Surrogate-model predictions

estimated r2SCAN run on ZrN [#225], vanadium–vacancy pair moving on the nitrogen sublattice, rock-salt finished: migration barrier = 3.74 eV
ML-estimated HSE06 run on rutile SnO2 [#136], defect pair of magnesium on the tin site and a vacant oxygen site finished: binding energy (positive if they attract) (Mg_Sn(-2) + v_O(+2) → Mg_Sn–v_O(0)) = 2.32 eV
surrogate HSE06 run on bixbyite Y2O3, defect pair of lutetium on the yttrium site and chlorine in an interstitial position finished: binding energy (positive if they attract) (Lu_Y(0) + Cl_i(+1) → Lu_Y–Cl_i(+1)) = 0.22 eV
estimated HSE06 run on alpha-quartz SiO2 [P3221], As on Si's site next to Y on Si's site finished: binding energy (positive if they attract) (As_Si(+1) + Y_Si(+1) → As_Si–Y_Si(+2)) = 0.07 eV
surrogate HSE06 run on rutile GeO2 [#136], defect pair of calcium on the germanium site and carbon in an interstitial position finished: binding energy (positive if they attract) (Ca_Ge(-2) + C_i(+4) → Ca_Ge–C_i(+2)) = 4.28 eV
surrogate HSE06 run on cubic BAs [F-43m], interstitial C next to interstitial Li finished: binding energy (positive if they attract) (C_i(0) + Li_i(+1) → C_i–Li_i(+1)) = 0.64 eV
estimated r2SCAN run on GaP [#216], Si_i migration, zinc-blende, 4+ charge state finished: migration barrier = 1.91 eV
ML-r2SCAN run on AlAs [#216], Si_i migration, zinc-blende, 1- charge state finished: migration barrier = 0.96 eV